Properties predicted by machine learning:

[ML-r2SCAN, quasi-harmonic to first order] Ba16HfSn7O32 [C2/m]: r2SCAN-calculated average linear thermal expansivity at T = 300 K = 10 ppm/°C
[ML-r2SCAN meta-GGA] Ac2FeAlO6 [P4/mbm]: direction-averaged coefficient of linear thermal expansion (CLTE) at 300 K = 10 ppm/°C
[ML-r2SCAN meta-GGA] Li5Hf15PdN9 [Imm2]: direction-averaged coefficient of linear thermal expansion (CLTE) at 300 K = 7 ppm/°C
[ML-r2SCAN, quasi-harmonic to first order] Na2Y6TaGe3WO12 [R32]: r2SCAN-calculated average linear thermal expansivity at T = 300 K = 8 ppm/°C
[ML-r2SCAN meta-GGA] CaSc2O4 (calcium scandate) [Pnma]: direction-averaged coefficient of linear thermal expansion (CLTE) at 300 K = 10 ppm/°C
[ML-r2SCAN, quasi-harmonic to first order] SmKGe2 [Cmcm]: r2SCAN-calculated average linear thermal expansivity at T = 300 K = 19 ppm/°C
[ML-r2SCAN, quasi-harmonic to first order] Na3In3Cu13Sn3 [I4mm]: r2SCAN-calculated average linear thermal expansivity at T = 300 K = 21 ppm/°C
[ML-r2SCAN meta-GGA] YPO4 (yttrium phosphate) [C2/c]: direction-averaged coefficient of linear thermal expansion (CLTE) at 300 K = 8 ppm/°C
[ML-r2SCAN, quasi-harmonic to first order] Ga8Si15As9 [P-4m2]: r2SCAN-calculated average linear thermal expansivity at T = 300 K = 5 ppm/°C
[ML-r2SCAN, quasi-harmonic to first order] Sr2ZnCrSi2 [C2/m]: r2SCAN-calculated average linear thermal expansivity at T = 300 K = 14 ppm/°C
[ML-r2SCAN meta-GGA] Cu3Ta [P-3m1]: direction-averaged coefficient of linear thermal expansion (CLTE) at 300 K = 12 ppm/°C
[ML-r2SCAN, quasi-harmonic to first order] CdPd(CN)6 [I4/mcm]: r2SCAN-calculated average linear thermal expansivity at T = 300 K = 10 ppm/°C
[ML-r2SCAN, quasi-harmonic to first order] Pd5TlSb [P4/mmm]: r2SCAN-calculated average linear thermal expansivity at T = 300 K = 13 ppm/°C
[ML-r2SCAN+rVV10, quasi-harmonic to first order] AlSiS3 [P-31m]: r2SCAN-calculated average linear thermal expansivity at T = 300 K = 10 ppm/°C
[ML-r2SCAN meta-GGA] BeCN2 [I-42d]: direction-averaged coefficient of linear thermal expansion (CLTE) at 300 K = 5 ppm/°C
[ML-r2SCAN, quasi-harmonic to first order] BiRh2Te3 [Pc]: r2SCAN-calculated average linear thermal expansivity at T = 300 K = 10 ppm/°C